# Learned estimates of DFT results for real and hypothetical materials (not simulated directly)

Calculations on Sr6Li14SnW7O36 (space group Pnma, #62) with ML-HSE yield a predicted energy band gap of 5.1 eV. With ML-HSE, we obtain for As8H18C19O11 (space group Fdd2) a predicted energy band gap of 4.2 eV. Calculations on Ba2Se5 (space group I4/m, #87) with ML-HSE yield a predicted energy band gap of 1.6 eV. With ML-HSE, we obtain for HgZn2S3 (space group P4_2/mnm, #136) a predicted energy band gap of 2.1 eV. With ML-HSE, we obtain for MgBO2 (space group I-42d) a predicted energy band gap of 1.8 eV. Calculations on CdBi4Ti4O15 (space group R3) with ML-HSE yield a predicted energy band gap of 4.0 eV. With ML-HSEsol, we obtain for Mg8HgZn23Se32 (space group P-42m, #111) a predicted energy band gap of 2.4 eV. Calculations on Pr7ScNb8O32 (space group C2, #5) with ML-HSE (remark: 4f levels left out) yield a predicted energy band gap of 5.3 eV. Calculations on K2Mn3S2O8(CO3) (space group P6_3/m, #176) with ML-HSE yield a predicted energy band gap of 5.1 eV. With ML-HSE, we obtain for Zn2GaPN4 (space group Pmn2_1, #31) a predicted energy band gap of 3.7 eV. With ML-HSE, we obtain for SnPdF4 (space group I4/mcm, #140) a predicted energy band gap of 2.5 eV. Calculations on Mg12HfTi23O60 (space group Cm, #8) with ML-HSE yield a predicted energy band gap of 4.6 eV. Calculations on Na3Bi2ScTe6 (space group P1, #1) with ML-HSE yield a predicted energy band gap of 1.8 eV. With ML-HSE, we obtain for Li(NH3)BH4 (space group Pnma, #62) a predicted energy band gap of 7.6 eV. With ML-HSE, we obtain for UWO6 (space group R-3, #148) a predicted energy band gap of 3.1 eV. Calculations on BaNb4O11 (space group P6_322, #182) with ML-GW (G0W0 from r2SCAN) yield a predicted energy band gap of 4.3 eV.